Calculated results with some random noise added

## θ-Al2O3, N substituting for O immediately neighbouring the N-on-O substitution
approximate HSE06 results
pair binding energy at total charge 0: 1.97 eV

## 3C-SiC, Si-site As with an adjacent Si vacancy with charge 0, unpaired electrons: 1
approximate r2SCAN results
migration barrier (in all three dimensions): 4.5 eV

## cubic Y2O3 (Ia-3), F occupying one O site adjacent to a single Al atom replacing Y
approximate HSE06 results
fixed-charge binding energy for Al_Y(0) + F_O(+1) → Al_Y–F_O(+1): 0.2 eV

## HfZrO4 (Pc), Y in place of one Zr atom beside Y replacing a Hf atom, an ordered alloy
approximate HSE06 results
remark: the host may rearrange around Y_Hf–Y_Zr(+2); the host may rearrange around Y_Hf–Y_Zr(+1)
transition level for +2/+1 relative to the VBM: 0.01 eV

## wurtzite GaN, B_Ga substitution paired with lithium replacing a gallium atom
approximate HSE06 results
binding energy for B_Ga(0) + Li_Ga(-1) → B_Ga–Li_Ga(-1): 0.62 eV

## HfO2 (P21/c), interstitially diffusing Zr carrying total charge +4, monoclinic
approximate HSE06 results
migration barrier (along [1 0 0]): 2.28 eV

## SrTiO3 (I4/mcm), B_i with charge +3, tetragonal
approximate r2SCAN results
rate-limiting migration barrier (in all three dimensions): 2.33 eV

## β-Ga2O3, iron atom occupying a gallium site paired with an indium atom occupying a gallium site
approximate HSE06 results
charge transition level (+1/0) below the conduction band minimum: 3.38 eV

## wurtzite AlN, Zr on the Al sublattice directly beside the Ca-on-Al substitution
approximate HSE06 results
binding energy with the Fermi level at mid-gap: 0.44 eV

## diamond-cubic Ge, tin in place of one germanium atom beside sulfur in place of one germanium atom
approximate HSE06 results
binding energy (positive if they attract) (Fermi level at the conduction band's bottom): 0.27 eV

## monoclinic ZrO2 (P21/c), Ga on Zr's site next to Mg on Zr's site
approximate HSE06 results
pair binding energy for a Fermi level at the conduction band's bottom: -0.61 eV

## alpha-CaF2, extra F atom between lattice sites with H at an interstitial site as its nearest neighbour
approximate HSE06 results
reaction energy gain for F_i(-1) + H_i(+1) → F_i–H_i(0): 1.65 eV

## α-quartz SiO2 (P3221), Ge on the Si site paired with substitutional S on the O sublattice
approximate HSE06 results
remark: the host may rearrange around Ge_Si–S_O(-2)
association energy for Ge_Si(-1) + S_O(0) + e⁻ → Ge_Si–S_O(-2): 1.73 eV

## cubic BAs (F-43m), V_B vacancy
approximate HSE06 results
transition level above valence band (-2/-3): 1.7 eV

## Si3N4 (P63/m), interstitial Sb diffusion, β-phase, charge -1
approximate HSE06 results
migration barrier (along [0 0 1]): 0.68 eV

## HfSiO4 (I41/amd), nearest-neighbor pair of a V_Si vacancy and P at a Si site
approximate HSE06 results
remark: P_Si–v_Si can rearrange into a lower defect; v_Si can rearrange into a lower defect
fixed-charge binding energy (q = 0): 0.3 eV

## hexagonal BN, aluminum at a boron site paired with a missing nitrogen atom
approximate HSE06 results
remark: Al_B–v_N(-1) has rearranged away from the named sites
0/-1 ionization level above the VBM: 3.98 eV

## Si, mobile interstitial F with charge -1, diamond-cubic
approximate HSE06 results
migration barrier (in all three dimensions): 0.9 eV

## bulk 2H-MoS2, single Mo vacancy and a single Ti atom replacing Mo on neighbouring sites
approximate HSE06 results
E_B (neutral): 0.73 eV

## zinc-blende ZnSe, Si interstitial, q = +2
approximate r2SCAN results
long-range migration barrier (in all three dimensions): 0.68 eV

## rock-salt MgO, nearest-neighbor pair of a V_Mg vacancy and the Mg vacancy
approximate HSE06 results
remark: v_Mg–v_Mg(-4) may not be converged
stabilization energy of the pair in v_Mg(-2) + v_Mg(-2) → v_Mg–v_Mg(-4): -2.02 eV

## rhombohedral LaAlO3, complex of the F_O substitutional defect and Hf on the Al sublattice at nearest-neighbour separation
approximate HSE06 results
transition level above valence band (+2/+1): 4.93 eV

## rutile TiO2, nearest-neighbor pair of an extra, interstitial H atom and Mg on the Ti site
approximate HSE06 results
remark: sensitive to the host's soft mode; the host may rearrange around Mg_Ti–H_i(+1)
ε(+1/-1) above the valence band maximum: 0.49 eV

## bulk 2H-WS2, single O atom replacing S directly beside a single H interstitial
approximate HSE06 results
remark: at or just beyond a band edge in HSE06
transition level above valence band (0/-1): 1.04 eV